Estimates, from a fitted model

Columns: ML-estimated bandgap [electronvolts]; ML-estimated isotropic shear modulus [GPa]; ML-estimated bulk modulus [gigapascals]; ML-estimated Young's modulus [GPa]
WS1.38O0.62, 1.9, 50, 75, 120
Cs0.8K3.2Hf3Se14, 1.9, 12.2, 22.8, 30
Cd0.04Hg0.16In2.4Ag0.4Te4, 0.65, 14.0, 28.1, 36
Al0.08Sb1.92S3, 1.7, 15.6, 27.6, 37
Br2 Ca1 H9 N4 Ti2, 2.8, 15.3, 24.6, 39
NaCo0.61Al0.39O2, 2.5, 87, 148, 210
Li0.84Zn0.05Ge1.95Ga0.16N3, 3.7, 88, 140, 210
Ca3Co2Te6, 0.45, 18.6, 41.9, 49
K3Nb2P0.01As0.99Se11, 1.5, 10.4, 19.7, 26
As1 Fe1 S3, 1.1, 19.3, 32.9, 49
Al1 Na1 O6 Se2 (Pbca), 5.6, 36.2, 52, 90
Ga1.01Cu0.1S2.9, 2.0, 16.6, 29.5, 43
Br6 Hg7 N4 Pb1, 1.9, 11.9, 34.7, 32
Ge1 In2 Li2 Te6, 1.2, 11.7, 23.7, 30
Ba4WN4I2 (P21/m), 2.5, 16.1, 36.7, 42
Ti0.8Pt0.2O2, 2.2, 86, 199, 230
ordered CsSe0.5S1.5, 2.3, 6.0, 12.6, 16
Ag3 K2 Sm1 Te4, 1.3, 13.6, 30.5, 36
Eu2 Ge2 S5, 1.9, 22.7, 42.1, 58
Cs1 Er1 Se4 Si1, 2.7, 12.6, 22.8, 31
Fe1 Ga1 O5 Sn1, 2.5, 76, 177, 210
Ba0.95Cd0.05Al2B2O7, 5.9, 30.2, 82, 80
Ca0.25Fe0.75Br2, 3.6, 9.1, 18.8, 24
MnCdAg2SnS5, 2.0, 16.5, 53, 44
Fe1 In1 La3 O7, 2.0, 51, 128, 130
Ga1 Ge1 S1, 1.7, 24.1, 36.9, 60
Al1 O1 P1 (Pbca), 2.3, 65, 93, 160
Si3As3.8N0.2, 1.2, 29.9, 53, 73
ScNa0.04Tl0.96Se2, 1.0, 25.6, 45.9, 64
PtSi3As3, 1.0, 59, 110, 150
Cd8 Eu5 F1 O15, 2.8, 46.3, 132, 120
BiMnPO4.5S0.5, 2.7, 35.3, 65, 90